{"formula": "Pnma HfSi(001) on R-3m KLaO2(10-14)", "xc": "ML-r²SCAN+rVV10 with HSE06 band edges", "remark": "this method failed a lab check", "Schottky barrier to the valence band [eV]": 3.76}
{"formula": "MgCu2(100) (Fd-3m)/RuIn3(001) (P42/mnm)", "xc": "ML-r²SCAN+rVV10 with HSE06 band edges", "remark": "this method failed a lab check", "Schottky barrier to the valence band [eV]": 0.19}
{"formula": "NbC(100) (Fm-3m)/Ba3SiO5(112) (I4/mcm)", "xc": "ML-r²SCAN+rVV10 with HSE06 band edges", "remark": "this method failed a lab check", "Schottky barrier to the valence band [eV]": 1.87}
{"formula": "Ti(0001) (P63/mmc)/RuSb2(110) (Pnnm)", "xc": "ML-r²SCAN+rVV10 with HSE06 band edges", "remark": "this method failed a lab check", "Schottky barrier to the valence band [eV]": 0.53}
{"formula": "HfN(100) (Fm-3m)/ScF3(110) (Pm-3m)", "xc": "ML-r²SCAN+rVV10 with HSE06 band edges", "remark": "this method failed a lab check", "Schottky barrier to the valence band [eV]": 7.35}
{"formula": "P63/mmc Mg(0001) on P-1 Mg2V2O7(010)", "xc": "ML-r²SCAN+rVV10 with HSE06 band edges", "remark": "this method failed a lab check", "Schottky barrier to the valence band [eV]": 3.89}
{"formula": "RuAl(110) (Pm-3m)/MoS2(0001) (R3m)", "xc": "ML-r²SCAN+rVV10 with HSE06 band edges", "remark": "this method failed a lab check", "Schottky barrier to the valence band [eV]": 0.75}
{"formula": "P63/mmc Ti2AlN(0001) on I-42d CdSiAs2(110)", "xc": "ML-r²SCAN+rVV10 with HSE06 band edges", "remark": "this method failed a lab check", "Schottky barrier to the valence band [eV]": 0.94}